According to an ML model of a dielectric-dependent hybrid with spin–orbit coupling, the junction between SrZr0.75Hf0.25O3 and BiIn0.5Y0.5O3 grown on KTaO3(001) (remark: this method failed a lab check) has a conduction band offset Ec(BiIn0.5Y0.5O3) − Ec(SrZr0.75Hf0.25O3) of -0.89 eV.

At the ML-r2SCAN meta-GGA level, BaAl2ThO6 (P-1, no. 2) shows an ion-clamped dielectric constant of 3.52.

At the ML-r2SCAN meta-GGA level, Hf2TiPt (P4/mmm, no. 123) shows a predicted band gap of 0.00 eV.

According to an ML model of the study of adsorption in HSE06 (starting from r2SCAN's structures), a (130)-oriented Sr3Rh3Mg surface (Cmcm, no. 63) has an adsorption energy E_ads of CH3 calculated with the HSE06 hybrid functional of 0.24 eV.

At the ML-DFT (PBEsol) level, a (10-13)-oriented FeGa surface (P6/mmm, no. 191) shows an E_surf of 1.93 J m⁻².

At the ML-r2SCAN meta-GGA level, ZrOsAs (P3, no. 143) shows an ωp of 1.44 eV.

According to ML-r2SCAN+rVV10 with HSE06 band edges, the interface between Cu(111) and baddeleyite-type ZrO2(−111) has a Schottky barrier height for electrons of 1.55 eV.

At the ML-r2SCAN with hybrid band edges level, amorphous P0.7Y0.3O1.6N0.4/4H-SiC (remark: a learned potential made the glass; this method failed a lab check) shows a conduction-band offset ΔEc (P0.7Y0.3O1.6N0.4 relative to 4H-SiC) of 3.06 eV.